Surrogate-model predictions

estimated HSE06 run on wurtzite AlN, nearest-neighbour pair of substitutional Zr on the Al site and a single O interstitial finished: stabilization energy of the pair in Zr_Al(+1) + O_i(-2) → Zr_Al–O_i(-1) = 2.06 eV
ML-estimated HSE06 run on hexagonal La2O3, Ba atom occupying a La site next to an extra, interstitial O atom finished: binding energy (positive if they attract) (between neutral defects) = 0.59 eV
estimated HSE06 run on wurtzite GaN (space group P63mc), Ta_Ga-Ta_Ga complex finished: energy lowering upon pairing, Ta_Ga(+1) + Ta_Ga(+1) → Ta_Ga–Ta_Ga(+2) = 0.36 eV
ML-estimated HSE06 run on diamond cubic Si, Ag-on-Si substitution and an interstitial Ni atom on neighbouring sites finished: defect-pair binding energy for Ag_Si(0) + Ni_i(0) → Ag_Si–Ni_i(0) = 0.8 eV